Machine-learning estimates, not calculations

We ran ML-estimated r²SCAN+rVV10 on Cr<sub>2</sub>O<sub>3</sub>(0001)/LiOH(001) and found that its work of separation is 0.97 J/m².
When TiGa<sub>3</sub>(001)/YGe<sub>3</sub>(010) is calculated with ML-estimated r²SCAN+rVV10, the work of separation is 2.6 J/m².
We ran ML-estimated r²SCAN+rVV10 on the La(001)/O-terminated delafossite-structured PdCoO<sub>2</sub>(0001) interface (remark: this method has passed no lab check, and failed one on pairs that react) and found that its work of separation is 5.23 J/m².
When Mo<sub>3</sub>Si(100)/BaO(100) is calculated with ML-estimated r²SCAN+rVV10 (remark: this method failed a lab check: work of separation), the work of separation is 1.6 J/m².
When Hf<sub>2</sub>Te(100)/Ti<sub>3</sub>Se<sub>4</sub>(10-10) is calculated with ML-estimated r²SCAN+rVV10, the work of separation is 1.79 J/m².
We ran ML-estimated r²SCAN+rVV10 on GdVO<sub>4</sub>(110)/NaO(0001) and found that its work of separation is 1.01 J/m².
We ran ML-estimated r²SCAN+rVV10 on CaTi<sub>2</sub>O<sub>4</sub>(021)/Li<sub>2</sub>PdO<sub>2</sub>(001) (remark: this method failed a lab check: work of separation) and found that its work of separation is 3.89 J/m².
We ran ML-estimated r²SCAN+rVV10 on a film of rhombohedral BaSnF6(11-20) on trigonal MgBr2(0001) and found that its work of separation is 0.19 J/m².
We ran ML-estimated r²SCAN+rVV10 on I4/mcm Hf2Si(001) on P4/nmm TaMoN(001) and found that its work of separation is 2.86 J/m².
When Ir(110)/AlGaAs<sub>2</sub>(112) [zincblende (110)] is calculated with ML-estimated r²SCAN+rVV10 (remark: this method failed a lab check: work of separation), the work of separation is 3.17 J/m².
When SrY<sub>2</sub>O<sub>4</sub>(101)/MgAl<sub>2</sub>Se<sub>4</sub>(0001) is calculated with ML-estimated r²SCAN+rVV10, the work of separation is 0.26 J/m².
When R-3m CdCl2(0001) on P42/mnm ZnF2(110) is calculated with ML-estimated r²SCAN+rVV10, the work of separation is 0.21 J/m².
When Fd-3m LuIr2(110) on C2/c LuNbO4(010) is calculated with ML-estimated r²SCAN+rVV10 (remark: this method failed a lab check: work of separation), the work of separation is 1.55 J/m².
When TaAs(001)/SrF<sub>2</sub>(110) is calculated with ML-estimated r²SCAN+rVV10 (remark: this method failed a lab check: work of separation), the work of separation is 0.55 J/m².
We ran ML-estimated r²SCAN+rVV10 on KTaO<sub>3</sub>(110)/GaP(100) and found that its work of separation is 0.76 J/m².
When WSi<sub>2</sub>(110)/InSb(111)A is calculated with ML-estimated r²SCAN+rVV10 (remark: this method failed a lab check: work of separation), the work of separation is 1.67 J/m².